Estimated by a model fitted to DFT

crystal, theory, work of separation W_sep [J/m²]
Sc2C (01-11) (P-3m1) on Sn (101) (I41/amd), ML-estimated r2SCAN+rVV10, 2
NdOCl (001) (P4/nmm) on HgF2 (110) (Fm-3m), ML-estimated r2SCAN+rVV10, 1.04